Formula & Space group & Method & Interband ε2 (5 eV) \\
\hline
GdCo$_9$Si$_4$ & I4/mcm & ML-DFT (r2SCAN) & 7.89 \\